Q: What does ML-r²SCAN give for an InCuPdZr(100) slab [#216]?
A: The E_surf is 1.80 J/m^2.

Task: estimate the ML-r²SCAN result for Ru2MgBa3O9 [#164] (remark: without LO-TO splitting).
Answer: highest Γ-point phonon frequency 735 cm⁻¹